All values below are estimates from a machine-learned model of what the named method would give, not calculations or measurements. Some random noise has been added.

The estimated HSE06 pair binding energy for a defect pair in Ge (Fd-3m) with the Ru-on-Ge substitution next to P on a host lattice site (remark: all defects neutral) is 1.7 eV.
Property: neutral-interstitial binding energy; system: an interstitial Pd atom attached to a cluster of two Mg substituted next to a vacancy in silicon; estimated HSE06 value: 2.3 eV.
Turning to a defect pair in SiGe with interstitial Al next to Al at an interstitial site, the estimated HSE06 neutral-pair binding energy (positive when the pair is more stable than its separate neutral parts) amounts to 1.2 eV.
The value we adopt for the estimated HSE06 attachment energy (one extra neutral interstitial joining a neutral cluster, positive if bound) of the Zr interstitial attached to the As3V cluster in germanium is 2.45 eV.
If estimated HSE06 is used for the Te4V cluster in silicon with an extra Al atom between lattice sites attached (remark: all defects neutral), the resulting incremental interstitial binding energy is -0.4 eV.
Estimated defect-pair binding energy for a defect pair in zinc-blende ZnTe with C substituting for Zn next to Sc at an interstitial site (remark: all defects neutral) (estimated HSE06): 2.22 eV.
Turning to the Cr(110)/VN(110) (rock salt structure) interface after the addition of 1/2 ML of S (remark: this method has passed no lab check, and failed one on pairs that react), the estimated r2SCAN+rVV10 relaxed separation work (lower of the values for leaving the impurity on the film or on the substrate) amounts to about 1.05 J/m².
Note that the estimated HSE06 pair binding energy for an extra Cr atom between lattice sites and a single Se atom replacing Si on neighbouring sites in silicon (remark: all defects neutral) is about 0.65 eV.
If you need the relaxed work of separation for the In(101)-on-δ-MoN-type MoN(0001) interface carrying 0.85 ML of B (remark: not checked against measurements), estimated r2SCAN gives 0.5 J/m².
With estimated r2SCAN, the segregation energy (minimum dopant energy over interface sites minus its energy within the semiconductor) for P on a host lattice site at the interface of NbGe2 (CrSi2 type) on Ge(110) (remark: an idealized interface) is -0.98 eV.
Based on estimated r2SCAN, the energy of segregation (dopant at the optimal interface site minus dopant in the semiconductor) for one Mg atom in place of a host Si atom located at the SiGe(110)/Lu (hcp) boundary (remark: an idealized interface) is estimated at -2.1 eV.
Estimated HSE06 predicts the pair binding strength (energy by which the neutral pair lies below its separate neutral constituents) for an extra S atom between lattice sites with one Mg atom in place of a host B atom as its nearest neighbour in cubic BN to be 2.6 eV.
Entry for one Be atom in place of a host Si atom at the junction of CaGe and Si(001) (remark: an idealized interface): estimated r2SCAN interface segregation energy (lowest-energy interface site minus semiconductor bulk site) = about -0.95 eV.
Applied to SiGe containing Pd at a site normally held by Si and one B atom in place of a host Si atom as nearest neighbours (remark: all defects neutral), estimated HSE06 gives the binding energy as about 0.1 eV.
Estimated pair binding energy (neutral charge states, negative if unbound) for a pair of adjacent defects in zinc-blende GaAs comprising substitutional La on the Ga site and an empty Ga lattice site (estimated HSE06): about 1.1 eV.
